ML-r²SCAN gives Au9K2Sb7Zr3 in P-6, #174 a formation energy per atom of -0.43 eV atom⁻¹.